Estimates, from a fitted model

# ML-estimated band gap [eV]; ML-estimated total thermal conductivity [W/(m K)]; ML-estimated Debye temperature [K]
Cu3PS1.1Se2.9 1.59 1.50 280
SmNbSe₄ 1.00 1.12 230
In0.58Ga0.42P 1.86 14.4 350
LiLa₅O₈ 5.13 2.03 370
BaNaAs 1.11 1.36 230
Cu₂HgSnTe₃.₉₂S₀.₀₈ 0.42 1.33 180
W₃TeO₈ 1.52 4.49 280
Cs₂RbYI₆ 3.85 0.452 100
BaLi₂SnTe₁.₂Se₂.₈ 1.74 1.08 200
Mg₀.₀₄Cd₀.₉₆Se 1.87 4.41 180
CsPb0.2Ge0.8Br3 2.28 0.380 140
NaTa₂PO₁₀ 4.14 2.04 380
AsBr2.92Cl0.08O 2.70 0.74 130
Sn0.47Ge0.53Se (Pnma) 0.99 1.03 200
HfS₀.₁₄Se₁.₈₆ 1.18 3.97 200
Sn₀.₈₈Ge₀.₁₂Se (Pnma, orthorhombic) 0.88 0.90 190
Cd₀.₁₅Hg₀.₈₅Te 0.14 0.86 140
ZrS₁.₉Se₀.₁ 1.70 5.7 270
BaSiAl₂Se₆ (P1, triclinic) 3.19 0.74 230
BaLi₂SnO₃S 3.62 2.45 350
Tb₂Mn₂Se₂O₃ 1.53 2.26 280
Gd₆Zr₂Ru₆S₂O₃₁ 1.70 2.12 390
Rb₁.₉Tl₀.₁LiAsO₄ 4.66 0.99 260
Cs₄CePtCl₁₂ 2.23 0.64 130